These calculated values have been blurred a little, so none is exact.

If you need the segregation energy normalized by the number of defects for the Ru (10-14) GB with O at both interstitial site 2 and the large-volume substitutional site, approximate r2SCAN gives about -1.4 eV.
If you need the transition level (2+/0) above E<sub>v</sub> for the (H<sub>i</sub> + F<sub>O</sub>) complex in θ-Al<sub>2</sub>O<sub>3</sub> (C2/m), approximate PBE0 gives 4.4 eV.
The segregation energy normalized by the number of defects that approximate LDA (Quantum ESPRESSO, on a learned potential's structure, mesh ang: 48) assigns to a Σ11(113) grain boundary in Cu with O in hole 1 is about -1.01 eV.
In the case of the (H<sub>i</sub> + C<sub>O</sub>) complex in bixbyite In<sub>2</sub>O<sub>3</sub> (remark: the host may rearrange around C_O–H_i(+3)), the pairing energy (positive = bound) for (C<sub>O</sub>–H<sub>i</sub>)<sup>•••</sup> from C<sub>O</sub><sup>••</sup> + H<sub>i</sub><sup>•</sup> from approximate HSE06 is about 0.2 eV.
In the approximate r2SCAN description of O-vacancy-assisted migration of O-site S in anatase TiO<sub>2</sub> (+2 charge state), the migration barrier for 3D percolation is 1.89 eV.
If approximate HSE06 is used for N in place of As or P at the interface of In0.5Ga0.5P on GaAs(001) (1.56×10¹⁴ per cm²), the resulting interface segregation energy with respect to a bulk-like site in GaAs is about -0.2 eV.
As for Si-site Sb at the junction of amorphous Ti<sub>0.50</sub>(Si,Ge)0.50 with Si<sub>0.5</sub>Ge<sub>0.5</sub> (sample no. 2, layer 4, site no. 1, local environment: 1 Ge, 3 Si), the E<sub>seg</sub> relative to the bulk with approximate r²SCAN (VASP, relaxed, spin orbit: False) comes out at -0.6 eV.
In this work, the pairing energy (positive = bound) for (N<sub>P</sub>–O<sub>P</sub>)<sup>×</sup> from N<sub>P</sub><sup>×</sup> + O<sub>P</sub><sup>×</sup> for the (O<sub>P</sub> + N<sub>P</sub>) complex in indium phosphide InP at the approximate HSE06 level is -0.09 eV.
For the migration barrier for 3D percolation of Ni-vacancy-assisted migration of Ni-site Ag in orthorhombic NiSi, approximate r2SCAN yields about 2.63 eV.
